Estimates, from a fitted model

For each compound: ML-estimated band gap [eV]; ML-estimated Debye temperature Θ_D [K]; ML-estimated highest phonon frequency [cm^-1]; ML-estimated linear thermal expansion coefficient [10⁻⁶/K]
Cr0.9Zn0.1Cl3: 2.28 240 397 21.0
CuC0.92S0.952N0.952Br0.08: 3.80 250 2140 14.4
Cu1.7Co0.3O: 2.25 220 621 3.4
Ga1.6Cu0.18S2.82: 2.58 310 406 8.9
ZrMgO3: 5.97 620 702 8.3
RbTi0.9Sn0.1VO5: 2.46 420 978 9.9
ZnScPO5: 5.49 520 1117 7.2
AgFeS2O8: 2.16 380 1247 9.7
Ge0.08TePb0.92: 0.30 170 41.2 20.6
CoBr3O9: 2.96 250 929 29.8
La2PbO5: 2.59 330 616 10.4
Al0.56In0.03B0.3895Ga0.0205N: 5.17 890 1193 4.2
Rb0.4Cu0.6Zr1.86S4: 1.14 280 410 13.0
CeHoI3Br3: 3.02 130 195 21.3
Ba3Sn0.93Sb2.07Se8: 0.95 190 239 16.2
Lu0.37Sc0.63PO4: 7.06 600 1115 5.4
BaTb2S4: 2.77 270 319 11.9
Cd0.34Zn0.66Se: 2.25 230 225 6.9
RbGe5YO12: 4.86 400 969 6.3
K2Sr0.7Ba0.3V4O12: 2.86 330 992 13.4
ZrRbSbSe3: 1.13 180 242 20.3
ordered K0.5Na0.5CuCl3 (space group Fm-3m): 2.27 200 326 26.8
Sb2O2Ni2OS2: 1.48 280 605 12.2
KNb0.96Sb0.04Se2O7: 3.85 300 933 20.9